Q: What does ML-r2SCAN meta-GGA give for trigonal NiCu4Al [P-3m1, trigonal]?
A: The resistivity times mean free path is 8.1 ×10⁻¹⁶ Ω m².

Task: estimate the ML-r2SCAN meta-GGA result for tetragonal ScPd6Al [P4/mmm, tetragonal].
Answer: width of hyperbolic range 0.000 eV

Task: estimate the ML-r2SCAN meta-GGA result for cubic La6Si2ON [Fm-3m, cubic].
Answer: rms Fermi velocity 5.06 ×10⁵ m/s

Task: estimate the ML-r2SCAN meta-GGA result for orthorhombic Cs4BAsH2O6 [Pnma, orthorhombic] (at 300 K).
Answer: isochoric heat capacity 1.52 MJ/(m³ K)

Task: estimate the ML-r2SCAN+rVV10 result for copper(111) on a zirconia(001) (baddeleyite type) substrate (remark: this method failed a lab check).
Answer: work of adhesion (at most twice the metal's surface energy) 1.08 J/m²

Task: estimate the ML-r2SCAN meta-GGA result for rhombohedral Ag6CuF12 [R-3, rhombohedral].
Answer: spin polarisation of current -100 %

Q: What does ML-r2SCAN meta-GGA give for rhombohedral Ba2Ca(AsO4)2 [R-3m, rhombohedral]?
A: The cohesive energy with spin-orbit coupling is 5.14 eV/atom.

Task: estimate the ML-r2SCAN meta-GGA result for tetragonal TaPd7 [I4/mmm, tetragonal].
Answer: elastic constant (C11) 271 GPa